Estimated by a model fitted to DFT

θ-Al2O3, one Li atom in place of a host Al atom with Si on the Al sublattice as its nearest neighbour / ML-predicted HSE06 (remark: shallow levels aren't counted) / E(0/-1) − E_VBM: 1.12 eV
4H-SiC, nearest-neighbour configuration of a single Sn atom replacing Si and O on the C sublattice / ML-predicted HSE06 / binding energy (positive if they attract) (O_C(+2) + Sn_Si(0) → O_C–Sn_Si(+2)): 0.37 eV
fluorite CeO2, C_i interstitial next to a F_i interstitial / surrogate HSE06 (remark: shallow levels aren't counted) / ε(+3/+1) referenced to the valence band edge: 2.44 eV
zinc-blende GaP [F-43m], Sb_Ga-V_Ga complex / ML-estimated HSE06 / neutral binding energy: 2.89 eV
wurtzite GaN, 1NN complex of S on the N sublattice with a single Ta atom replacing Ga / ML-estimated HSE06 / complex binding energy for total charge +3: -1.27 eV
bulk 2H-WS2, Y_W-V_S complex / ML-estimated HSE06 / binding energy for Y_W(-2) + v_S(0) → Y_W–v_S(-2): 0.65 eV
HfSiO4 [I41/amd], first-neighbour pair formed by In occupying one Si site and an interstitial H atom / ML-HSE06 (remark: shallow levels aren't counted) / (+1/0) level measured from the valence band maximum: 0.43 eV
CaF2 [Fm-3m], N on F's site next to Te on F's site / ML-predicted HSE06 / binding energy (attraction positive) for N_F(+1) + Te_F(+3) → N_F–Te_F(+4): 2.17 eV
wurtzite AlN, nitrogen interstitial beside a vacant aluminum site / ML-predicted HSE06 / binding energy for all-neutral constituents: 4.38 eV
monoclinic ZrO2, Sc occupying one Zr site in the first coordination shell of the Mn interstitial / ML-estimated HSE06 / binding energy evaluated at the host's own trapped hole's level: 0.71 eV
Y3Al5O12 [Ia-3d], Ta in interstitial configuration, q = +3, garnet / ML-predicted r2SCAN / migration barrier: 1.46 eV
monoclinic HfO2, vacancy of O next to interstitial N / ML-estimated HSE06 / binding energy (positive if they attract) (v_O(0) + N_i(-3) → v_O–N_i(-3)): 1.01 eV